Neural-network predictions (not calculations):

With ML-r²SCAN, we obtain for a (001)-oriented GaScO3 surface (I-4m2) an ionization energy of 6.79 eV.